MnGa (I41/a) was studied in ML-r2SCAN meta-GGA, where its ρ(300 K) equals 70 micro-ohm cm.
tetragonal GaAlSr₈S₆ (I4/mmm) was studied in ML-r2SCAN meta-GGA, where its ρ(300 K) equals 55 micro-ohm cm.
tetragonal ZnLa₂O₂ (I4/mmm) was studied in ML-r2SCAN meta-GGA, where its ρ(300 K) equals 72 micro-ohm cm.
tetragonal Th₅S₃ (P4/mmm) was studied in ML-DFT (PBEsol), where its ρ(300 K) equals 29.7 micro-ohm cm.
tetragonal W₃Pd₄Mo₅Sn₁₂La (I4̄2m) was studied in ML-DFT (PBEsol), where its ρ(300 K) equals 150 micro-ohm cm.
tetragonal Ga₄Co₃ (I4/mmm) was studied in ML-r2SCAN meta-GGA, where its ρ(300 K) equals 13.8 micro-ohm cm.
TaPd2Se4 (P21/m) was studied in ML-r2SCAN meta-GGA, where its ρ(300 K) equals 129 micro-ohm cm.
monoclinic Cr₂₇Ti₂Y₉Si₂₇Ge (P2/m) was studied in ML-r2SCAN meta-GGA, where its ρ(300 K) equals 126 micro-ohm cm.
Within ML-DFT (PBEsol), rhombohedral V₅Ti₂Ge₄N₃ (R3̄m) is found to have a ρ(300 K) of 53 micro-ohm cm.
tetragonal Fe₂Ga₃Ta₆Si₄C₃ (I4mm) was studied in ML-r2SCAN meta-GGA, where its ρ(300 K) equals 51 micro-ohm cm.
Within ML-PBEsol+SOC, orthorhombic GeIrSn₂ (Cmcm) is found to have a ρ(300 K) of 41.8 micro-ohm cm.
monoclinic VNb₃Ta (C2/m) was studied in ML-r2SCAN meta-GGA, where its ρ(300 K) equals 57 micro-ohm cm.